## GaAs0.0625P0.9375/Al0.125Ga0.875P on GaAs(001)
ML-HSE06 + SOC results
remark: this method failed a lab check
conduction-band offset (second layer minus the first layer): -0.04 eV